Ca<sub>2</sub>N/monolayer SnS<sub>2</sub> contact / ML-r²SCAN+rVV10 / ideal work of separation (unrelaxed) 2.87 J/m^2
PdBi<sub>2</sub>/monolayer BiOCl contact / ML-r²SCAN+rVV10 / ideal work of separation (unrelaxed) 0.27 J/m^2
TaN(100)/monolayer SnS contact / ML-r²SCAN+rVV10 / ideal work of separation (unrelaxed) 2.64 J/m^2
CuZn(110)/monolayer Sb<sub>2</sub>Te<sub>3</sub> contact / ML-r²SCAN+rVV10 / ideal work of separation (unrelaxed) 0.82 J/m^2
Y(10-10)/monolayer MoSSe (Se side down) contact / ML-r²SCAN+rVV10 / ideal work of separation (unrelaxed) 1.78 J/m^2
Pd(111)/monolayer Bi<sub>2</sub>Se<sub>3</sub> contact / ML-r²SCAN+rVV10 / ideal work of separation (unrelaxed) 1.56 J/m^2
IrO<sub>2</sub>(110)/monolayer MoSi<sub>2</sub>N<sub>4</sub> contact / ML-r²SCAN+rVV10 / ideal work of separation (unrelaxed) 0.51 J/m^2
Ta(110)/monolayer PtS<sub>2</sub> contact / ML-r²SCAN+rVV10 / ideal work of separation (unrelaxed) 5.37 J/m^2
NiSi<sub>2</sub>(111)/monolayer α-In<sub>2</sub>Se<sub>3</sub> (octahedral In down) contact / ML-r²SCAN+rVV10 / ideal work of separation (unrelaxed) 0.80 J/m^2
Cu(110)/monolayer InSe contact / ML-r²SCAN+rVV10 / ideal work of separation (unrelaxed) 0.86 J/m^2
Mo(111)/monolayer WS<sub>2</sub> contact / ML-r²SCAN+rVV10 / ideal work of separation (unrelaxed) 1.58 J/m^2
NiTe<sub>2</sub>/monolayer ZrNCl contact / ML-r²SCAN+rVV10 / ideal work of separation (unrelaxed) 0.22 J/m^2